compound & symmetry & functional & result \\
\hline
KNa$_{2}$TlCl$_{6}$ & R3, rhombohedral & ML-r2SCAN+rVV10 & hole density of states mass 26 m_e \\
La$_{2}$Re$_{2}$Al & P4/mbm, tetragonal & ML-DFT (r2SCAN) & permittivity at 633 nm (ε1) 1 \\
La$_{6}$Zn$_{2}$N & P2$_{1}$/c, monoclinic & ML-DFT (r2SCAN) & lowest plasma frequency 1.5 eV \\
Ti4Co5Nd & P4/mmm & ML-DFT (r2SCAN) & absorption of a small sphere in water (400 to 700 nm) 9 μm²/μm³ \\